Estimates, from a fitted model

For each compound: ML-estimated melting point [K]; ML-estimated shear modulus [GPa]; ML-estimated highest phonon frequency [cm⁻¹]; ML-estimated formation enthalpy [eV/atom]; ML-estimated volume per atom [Å³ per atom]
Bi2Rh3CeSe = 1300 40.5 247 -0.65 21
DyFeSe3 (Pnma) = 1400 29.6 241 -1.23 22
AgHg2 = 520 13.2 125 -0.05 21
I2O7 (C2/c) = 480 23.1 912 -0.15 14.4
BaCd3 = 940 18.6 130 -0.29 28
Pb0.03Cd0.97I2 (P63mc) = 750 8.5 143 -0.68 36
GdS1.01O0.0142Se0.0008 = 2600 49.3 271 -2.33 22
LiCrF4 = 1200 41.3 630 -3.07 10.8
InCoSi = 1200 64 371 -0.23 15.7
La13Dy3O24 = 2500 50.0 563 -3.77 17.3
InAuBr6 (P-1) = 480 6.1 254 -0.60 32
Co15Ge26 = 1200 70 300 -0.15 14.2
Ga2F = 590 23.0 303 -1.22 16.7
CaRh4 = 1800 70 269 -0.20 16.7
TlAs = 710 20.2 175 0.00 29
BaGa2SiSe6 = 1200 20.0 447 -1.09 26